Surrogate-model predictions

With ML-r²SCAN+rVV10, we obtain for P-6m2 MoC(10-10) on C2/m Al2O3(100) (remark: this method failed a lab check: work of separation) an ideal work of separation of 0.95 J/m².
With ML-r²SCAN+rVV10, we obtain for rhombohedral MoB2(01-12) on δ-NbN(100) an ideal work of separation of 2.92 J/m².
Calculations on hexagonal MoN(11-20) on L12 CuAu3(110) with ML-r²SCAN+rVV10 yield an ideal work of separation of 2.69 J/m².
With ML-r²SCAN+rVV10, we obtain for hexagonal PtSn(10-10) on tetragonal Cr5B3(001) an ideal work of separation of 3.2 J/m².
With ML-r²SCAN+rVV10, we obtain for cubic BaMoO3(110) on cubic AuZn(111) an ideal work of separation of 1.22 J/m².
With ML-r²SCAN+rVV10, we obtain for Ag(001) on top of KTaO3(110) (cubic perovskite type) (remark: this method failed a lab check: a work of adhesion's change between two substrates) an ideal work of separation of 0.7 J/m².
With ML-r²SCAN+rVV10, we obtain for tetragonal MoSi2(110) on hexagonal ZrB2(10-11) an ideal work of separation of 3.63 J/m².
With ML-r²SCAN+rVV10, we obtain for tetragonal Fe2B(001) on hexagonal CrSb(0001) an ideal work of separation of 3.61 J/m².
With ML-r²SCAN+rVV10, we obtain for P63/mmc Nb2GaC(0001) on Pm-3m LaSn3(111) an ideal work of separation of 3.15 J/m².
Calculations on tetragonal Ga2Te5(100) on orthorhombic YCuS2(001) with ML-r²SCAN+rVV10 yield an ideal work of separation of 0.27 J/m².
With ML-r²SCAN+rVV10, we obtain for fcc Ag(111) on orthorhombic Ta3N5(001) (remark: this method failed a lab check: work of separation) an ideal work of separation of 1.22 J/m².
Calculations on I41/amd Sn(101) on Pnnm Ti2Se(010) with ML-r²SCAN+rVV10 yield an ideal work of separation of 2.22 J/m².
Calculations on P63/mmc Tb(10-11) on P4/mmm TiAlN2(001) [rock salt (100)] with ML-r²SCAN+rVV10 yield an ideal work of separation of 2.4 J/m².
With ML-r²SCAN+rVV10, we obtain for hexagonal NbAu2(10-11) on ε-Cu15Si4(110) an ideal work of separation of 3.12 J/m².
Calculations on tetragonal TiGa3(001) on hexagonal VB2(10-12) with ML-r²SCAN+rVV10 yield an ideal work of separation of 3.8 J/m².
With ML-r²SCAN+rVV10, we obtain for cubic LaSn3(111) on trigonal AgScSe2(10-10) (remark: this method failed a lab check: work of separation) an ideal work of separation of 0.97 J/m².
Calculations on tetragonal TiAl(101) on tetragonal SrNb4O6(001) with ML-r²SCAN+rVV10 yield an ideal work of separation of 1.66 J/m².
With ML-r²SCAN+rVV10, we obtain for La(001) on HfSi(111) (FeB structure) (remark: this method has passed no lab check, and failed one on pairs that react) an ideal work of separation of 2.35 J/m².
With ML-r²SCAN+rVV10, we obtain for hexagonal LaCu2(0001) on rhombohedral ScCl3(0001) (remark: this method failed a lab check: work of separation) an ideal work of separation of 0.6 J/m².
Calculations on orthorhombic Zr2Se(100) on CrB-type TaB(010) with ML-r²SCAN+rVV10 yield an ideal work of separation of 3.19 J/m².
With ML-r²SCAN+rVV10, we obtain for spinel ZnAl2S4(111) on trigonal Nd2O2S(0001) an ideal work of separation of 1.19 J/m².
Calculations on fcc Cu(110) on tetragonal MoSi2(101) with ML-r²SCAN+rVV10 yield an ideal work of separation of 3.27 J/m².
With ML-r²SCAN+rVV10, we obtain for tetragonal Ta5Ge3(110) on SiO2(001) (P4_12_12) (remark: this method failed a lab check: work of separation) an ideal work of separation of 2.64 J/m².
With ML-r²SCAN+rVV10, we obtain for rhombohedral Sb(0001) on rhombohedral CaCO3(0001) (remark: this method failed a lab check: work of separation) an ideal work of separation of 0.23 J/m².